Surrogate-model predictions

Formula  Symmetry  Case  Functional  Remark  Result
m-HfO₂  -  Na interstitial complexed with a Sr substitutional on Hf  estimated HSE  shallow levels aren't counted  (2+/+) defect level above the top of the valence band 0.33 eV
alpha-Al₂O₃  R3̄c, #167  Sr substitutional on Al complexed with a Ni substitutional on Al  surrogate HSE  shallow levels aren't counted  (2−/3−) defect level above the top of the valence band 7.11 eV
beta-Ga₂O₃  -  O monovacancy complexed with a Te substitutional on O  ML-estimated HSE  shallow levels aren't counted  (4+/2+) defect level above the top of the valence band 0.98 eV